Learned estimates of DFT results for materials that may not exist (not first-principles results):

* Hf₃Zr₂Ge₃(112̄0) slab (space group P6₃/mcm): ML-r²SCAN work function 4.10 eV